formula  symmetry  system  theory  remark  result
Ga(SeO3)Cl  Pnma  -  ML-HSE06  -  ion-clamped dielectric constant 3.36
iron(II) fluoride (FeF₂)  No. 136  -  ML-r²SCAN+U and HSE06  -  static relative permittivity 6.51
Nd₂TeSe  No. 160  (011̄5) surface plane  ML-r2SCAN  -  surface energy σ 0.79 J m-2
RaMg₂O₃  No. 12  (001) surface plane  ML-r2SCAN  -  ionization energy 2.54 eV
GaLaOxNy glass (Ga:La = 52:48, O:N = 94:6)  -  -  ML-r2SCAN  a learned potential made the glass  energy of formation (E_form) -2.80 eV per atom
PdH on AlN(000-1)  -  -  ML-r²SCAN with HSE06 band edges  this method failed a lab check  electron injection barrier 2.50 eV
strontium hydroxychloride (Sr(OH)Cl)  No. 62  -  ML-r²SCAN, averaged at 300 K, over all directions  -  average hole effective mass 3.9 m_e
CsCuO  No. 63  -  ML-r²SCAN, quasi-harmonic to first order  -  direction-averaged linear expansion coefficient α_L(300 K) computed with the r2SCAN functional 21.8 10⁻⁶/K